Surrogate-model predictions

According to surrogate HSE06, substitutional N on the Te site in the first coordination shell of an interstitial Mn atom in zinc-blende ZnTe has an energy lowering upon pairing, N_Te(-1) + Mn_i(+2) → N_Te–Mn_i(+1) of 1.32 eV.
According to ML-estimated r2SCAN, the 0 state of the N interstitial in GaP in F-43m (zinc-blende) has a long-range migration barrier of 1.25 eV.
At the ML-estimated HSE06 level, boron replacing a zinc atom next to a Ti_Zn substitution in zinc-blende ZnS shows a binding energy at E_F = the conduction band's bottom of 0.32 eV.
At the ML-HSE06 level, the Be_i-Cl_i pair in 4H-SiC (remark: shallow levels aren't counted) shows a (+1/-1) level measured from the valence band maximum of 2.66 eV.
According to surrogate HSE06, a complex of the V_B defect and one Mg atom in place of a host B atom at nearest-neighbour separation in c-BN has an energy released by the reaction Mg_B(-1) + v_B(-1) → Mg_B–v_B(-2) of 0.58 eV.
According to estimated HSE06, Ag on In's site next to Re on In's site in cubic In2O3 has a binding energy (positive if they attract) (between neutral defects) of 4.1 eV.
According to surrogate r2SCAN, interstitial vanadium diffusion in cuprite cuprous oxide in Pn-3m (+5 charge state) has a migration barrier of 0.94 eV.
According to estimated HSE06, the As_Ge-P_Ge complex in zinc-blende SiGe (an ordered alloy) has a binding energy of the neutral pair of 0.02 eV.
At the surrogate HSE06 level, a Ni_Hf substitution beside a C_O substitution in monoclinic HfO2 in P21/c shows a reaction energy gain for C_O(+2) + Ni_Hf(-2) → C_O–Ni_Hf(0) of 3.13 eV.
According to ML-predicted HSE06, Fe on Si's site next to Sb on Si's site in β-Si3N4 has a binding energy associated with Fe_Si(0) + Sb_Si(+1) → Fe_Si–Sb_Si(+1) of 0.19 eV.
At the surrogate HSE06 level, a nearest-neighbor pair of a Mo_Ga substitution and Mo replacing a Ga atom in monoclinic Ga2O3 shows an equilibrium binding energy at mid-gap of -0.3 eV.
According to estimated HSE06, an empty Si lattice site immediately neighbouring an interstitial F atom in low quartz (SiO2) (remark: shallow levels aren't counted) has a transition level above valence band (0/-1) of 2.59 eV.
According to ML-HSE06, an As atom occupying a B site next to a La atom occupying a B site in cubic BAs has a complex binding energy with E_F at the valence band's top of 0.06 eV.
At the ML-estimated HSE06 level, the Ni interstitial, q = +3 in ZrO2 in P21/c (monoclinic) shows a hopping barrier for long-range diffusion of 3.08 eV.
At the ML-predicted HSE06 level, Cl at an interstitial site adjacent to La on the Al sublattice in 2H-AlN shows a binding energy at E_F = the conduction band's bottom of 0.63 eV.
According to ML-HSE06, W in interstitial configuration carrying total charge +1 in SnO2 in P42/mnm (rutile) has a migration enthalpy of 1.27 eV.
At the surrogate HSE06 level, the Si-on-Se substitution in the first coordination shell of the Li-on-Zn substitution in zinc-blende ZnSe in F-43m shows a binding energy (positive if they attract) (Li_Zn(-1) + Si_Se(-1) → Li_Zn–Si_Se(-2)) of -0.4 eV.
According to ML-HSE06, a nearest-neighbor pair of a tantalum atom occupying a gallium site and iron at a gallium site in zinc-blende GaSb has a binding energy (positive if they attract) (Fe_Ga(-1) + Ta_Ga(0) → Fe_Ga–Ta_Ga(-1)) of 0.05 eV.
According to ML-HSE06, As on Ga's site next to Fe on Ga's site in cubic GaAs (remark: shallow levels aren't counted) has a transition level above valence band (0/-1) of 1.12 eV.
According to estimated r2SCAN, vacancy-assisted P on Ti sites (with V_Ti) in C54 TiSi2 has a hopping barrier for long-range diffusion of 3.64 eV.
According to ML-predicted HSE06, an O vacancy next to an extra, interstitial Co atom in rock-salt MgO (remark: shallow levels aren't counted) has a distance of the +4/+3 level below the conduction band of 5.13 eV.
At the surrogate HSE06 level, Cl migration by the vacancy mechanism in Y2O3 in Ia-3 (bixbyite, on O's site, paired with a vacancy of O, charge +3) shows a kinetic barrier to long-range diffusion of 1.74 eV.
According to ML-estimated HSE06, Ba on Ga's site next to Na on Ga's site in wurtzite GaN has a pair binding energy at total charge -3 of -0.56 eV.
According to ML-predicted HSE06, Ta interstitial in charge state 0 in litharge-type SnO has a kinetic barrier to long-range diffusion of 1.12 eV.